Learned estimates of DFT results for materials that may not exist (not first-principles results).

Y₅Pd₄Zn intermetallic in P4/mmm, (103) face by ML-r2SCAN -> work function 3.24 eV
iridium palladium germanide Ir₂PdGe in P2₁/m, (001) face by ML-r2SCAN -> work function 4.77 eV
Fe2Se in Fmmm, (113) surface by ML-r2SCAN+rVV10 -> work function 4.43 eV
Ca₂ZnAl₂ intermetallic in C2/m, (100) face by ML-r2SCAN -> work function 2.69 eV